Estimates, from a fitted model

Columns: ML-estimated band gap [electron volts]; ML-estimated enthalpy of formation from the elements [eV/atom]; ML-estimated static relative permittivity; ML-estimated Young's modulus [GPa]
Ga2CoS4, 1.91 -0.85 9.6 63
CuSrSbSe3, 1.43 -0.90 21.8 51
Ba2TiS1.9Se2O0.1, 1.36 -2.04 17.8 50
Ti3In4O12, 3.51 -2.56 37.1 220
Gd0.5Y0.5AgMo2O8, 2.90 -2.24 12.0 80
Li2AuI5O15, 2.66 -0.60 9.4 43
KYS2O6, 5.78 -2.28 7.3 45
Ca(CuTe)3, 0.68 -0.60 14.8 47
Ag2ZnSnTe4 (silver zinc tin telluride) (#82), 0.84 -0.25 11.7 43
Ti2P3S10, 1.61 -0.76 10.1 19
Bi0.65Dy0.35VO4 (bismuth dysprosium vanadium oxide), 2.60 -2.36 26.8 100
CoZn2BO5, 2.41 -1.91 9.9 150
Cu2Zn0.2Cd0.8SnS4 (I-4), 1.37 -0.54 11.0 68
SrGaPO, 2.39 -1.81 12.2 110
Ba2ScAlO5, 5.03 -3.46 15.1 140
Y2CrAl0.5Co0.5O6, 2.63 -3.20 16.3 230